Machine-learning estimates, not calculations

- SiC, Co_C bound to a nearest-neighbour C vacancy [0], 3C: ML-r2SCAN rate-limiting migration barrier 4.7 eV
- ZrO2, Al interstitial in the +3 charge state, monoclinic: ML-r2SCAN migration energy 2.21 eV